Properties predicted by machine learning for real and hypothetical materials:

We ran ML-DFT-r2SCAN on Ag₅KCl₆ (C2/m) and found that its hole density-of-states effective mass is 4.1 m₀.

When TlH₂OCl (Pmma) is calculated with ML-r²SCAN+rVV10, the hole density-of-states effective mass is 2.01 m₀.